ML-DFT-r2SCAN predicts that SnCd3Si2O9 (space group P21/c) has a mean electron mass of 0.4 m_e.
ML-r²SCAN+U gives BaFe2Nb2As6O24 (space group R3) a mean electron mass of 30 m_e.
ML-DFT-r2SCAN predicts that Li8Te2O9 (space group P-1) has a mean electron mass of 1.4 m_e.
ML-r²SCAN+rVV10 predicts that InY2Cs3P2Se9 (space group C2/m) has a mean electron mass of 0.8 m_e.
ML-r²SCAN+rVV10 predicts that Mg2SiSe4 (space group I-42m) has a mean electron mass of 0.6 m_e.
ML-DFT-r2SCAN predicts that LiSmS2 (space group P41212) has a mean electron mass of 0.7 m_e.
ML-r²SCAN+U predicts that ZnMgCs5F9 (space group P21/c) has a mean electron mass of 0.5 m_e.
ML-DFT-r2SCAN predicts that BaSr2Ti2H14 (space group I4/mmm) has a mean electron mass of 1.2 m_e.
ML-DFT-r2SCAN predicts that Ba5Sr3Hf4SiO18 (space group Fmm2) has a mean electron mass of 0.7 m_e.
ML-DFT-r2SCAN gives IrAuS2 (space group R-3m) a mean electron mass of 0.4 m_e.
ML-r²SCAN+rVV10 predicts that Ta26H26F2O2Ti (space group C2) has a mean electron mass of 2.3 m_e.
ML-r²SCAN+rVV10 predicts that CdVMgBa2Br10 (space group P-1) has a mean electron mass of 0.9 m_e.
ML-r²SCAN+rVV10 predicts that CsDy5S8 (space group C2/m) has a mean electron mass of 0.7 m_e.
ML-r²SCAN+rVV10 gives PuScTl2Se4 (space group P2/m) a mean electron mass of 8 m_e.
ML-DFT-r2SCAN gives RhK2F8 (space group C2/m) a mean electron mass of 26 m_e.
ML-DFT-r2SCAN gives In4Mn3NaSe2S7 (space group C2/m) a mean electron mass of 0.4 m_e.
ML-DFT-r2SCAN gives SrMg(OH)4 (space group I41/acd) a mean electron mass of 0.5 m_e.
ML-DFT-r2SCAN gives KEuAlH6 (space group C2/c) a mean electron mass of 0.8 m_e.
ML-r²SCAN+rVV10 gives AuAgBaGeS4 (space group C2) a mean electron mass of 0.4 m_e.
ML-r²SCAN+rVV10 predicts that Cd4GeTe6 (space group Cc) has a mean electron mass of 0.15 m_e.
ML-r²SCAN+rVV10 gives SnSbSe2Cl (space group C2/m) a mean electron mass of 0.26 m_e.
ML-DFT-r2SCAN predicts that Cs2S2 (space group P-62m) has a mean electron mass of 0.6 m_e.
ML-DFT-r2SCAN gives C14H14O4 (space group P21) a mean electron mass of 6 m_e.
ML-r²SCAN+rVV10 predicts that C6H18MnN4P3Ge (space group P-1) has a mean electron mass of 6 m_e.
ML-DFT-r2SCAN gives PrBa2SbO6 (space group R-3) a mean electron mass of 0.5 m_e.
ML-DFT-r2SCAN gives WSmSe4F (space group Pmmm) a mean electron mass of 0.6 m_e.
ML-DFT-r2SCAN gives Ag3SrRb3O4 (space group P1) a mean electron mass of 1.0 m_e.
ML-DFT-r2SCAN gives Ta4MoAg2O14 (space group C2/c) a mean electron mass of 1.4 m_e.
ML-r²SCAN+rVV10 gives Tm14Br17N3O4 (space group P-1) a mean electron mass of 2.4 m_e.
ML-r²SCAN+rVV10 gives Li2CsBSe3 (space group Pmm2) a mean electron mass of 1.1 m_e.
ML-r²SCAN+rVV10 predicts that TaBr5 (space group C2/m) has a mean electron mass of 2.2 m_e.
ML-r²SCAN+rVV10 predicts that YLaCs2Se4 (space group P2/m) has a mean electron mass of 0.6 m_e.